Machine-learning estimates, not calculations

hexagonal SrIn2P2(0001)/cubic GeTe(111) junction by ML-predicted r2SCAN+rVV10 => work of separation per unit area 1.05 J/m^2
cubic V3Sn(110)/SiO2(100) [P4_12_12] junction by ML-predicted r2SCAN+rVV10 (remark: this method failed a lab check: work of separation) => work of separation per unit area 3.55 J/m^2
cubic YbPd(111)/orthorhombic ScSi(001) junction by ML-predicted r2SCAN+rVV10 => work of separation per unit area 2.59 J/m^2
tetragonal YSi2(001)/cubic VIr3(111) junction by ML-predicted r2SCAN+rVV10 => work of separation per unit area 3.97 J/m^2
Y(0001)–RuO2(110) interface by ML-predicted r2SCAN+rVV10 (remark: this method has passed no lab check, and failed one on pairs that react) => interface separation energy 5.65 J/m^2
hexagonal MoC(10-11)/cubic Cu(111) junction by ML-predicted r2SCAN+rVV10 => work of separation per unit area 3.17 J/m^2
Fm-3m Ag(110) on P-3m1 MgI2(01-11) by ML-predicted r2SCAN+rVV10 (remark: this method failed a lab check: work of separation) => work of separation per unit area 0.51 J/m^2
monoclinic TaSb2(10-1)/cubic PdCu3(100) junction by ML-predicted r2SCAN+rVV10 => work of separation per unit area 2.02 J/m^2
cubic PaN(111)/trigonal SrMg2Bi2(0001) junction by ML-predicted r2SCAN+rVV10 (remark: this method failed a lab check: work of separation) => work of separation per unit area 1.59 J/m^2
Mg(0001) on SrO(001) (rock salt structure) by ML-predicted r2SCAN+rVV10 (remark: this method failed a lab check: a work of adhesion's change between two substrates) => interface separation energy 0.6 J/m^2
Pm-3m FeRh(100) on Fm-3m BaF2(110) by ML-predicted r2SCAN+rVV10 (remark: this method failed a lab check: work of separation) => work of separation per unit area 0.91 J/m^2
orthorhombic RuGa2(010)/trigonal Ge2Sb2Te5(0001) junction by ML-predicted r2SCAN+rVV10 => work of separation per unit area 0.99 J/m^2